Surrogate-model predictions

Calculations on the (Nb_Ga–Ga_i) defect complex in beta-gallium(III) oxide with ML-predicted DFT-HSE06 (remark: shallow levels aren't counted) yield a (3+/+) charge transition level below the CBM of 0.58 eV. Calculations on Li on Zr's site next to Sc on Zr's site in monoclinic ZrO2 in P21/c with estimated DFT-HSE06 (remark: shallow levels aren't counted) yield a (2-/4-) charge transition level below the CBM of 3.19 eV. Calculations on Ta replacing C paired with vanadium replacing Si in 4H-silicon carbide with ML-estimated DFT-HSE06 (remark: shallow levels aren't counted) yield a (0/-) charge transition level below the CBM of 0.2 eV. With ML-DFT-HSE06, we obtain for the (Ge_La–Na_i) defect complex in hexagonal lanthana (remark: shallow levels aren't counted) a (0/2-) charge transition level below the CBM of 1.04 eV. Calculations on Zr on Hf's site next to interstitial Cr in HfO2 in Pca21 with ML-estimated DFT-HSE06 (remark: shallow levels aren't counted) yield a (0/-) charge transition level below the CBM of 1.13 eV. Calculations on a Mn-on-Ce substitution complexed with a Ga-on-Ce substitution in ceria (CeO2) in Fm-3m with ML-estimated DFT-HSE06 (remark: shallow levels aren't counted) yield a (3+/2+) charge transition level below the CBM of 3.02 eV. Calculations on the (Ba_Si–H_i) defect complex in alpha-quartz silicon dioxide in P3_221, trigonal with surrogate DFT-HSE06 (remark: shallow levels aren't counted) yield a (+/0) charge transition level below the CBM of 6.11 eV. Calculations on Na on B's site next to O on N's site in BN in F-43m with estimated DFT-HSE06 (remark: shallow levels aren't counted) yield a (+/0) charge transition level below the CBM of 5.18 eV. Calculations on the (V_S–N_i) defect complex in zincblende zinc sulphide with ML-DFT-HSE06 (remark: shallow levels aren't counted) yield a (+/-) charge transition level below the CBM of 1.31 eV. With ML-estimated DFT-HSE06, we obtain for Ag on Ga's site next to Nb on Ga's site in zinc-blende GaP in F-43m (remark: shallow levels aren't counted) a (-/2-) charge transition level below the CBM of 0.48 eV.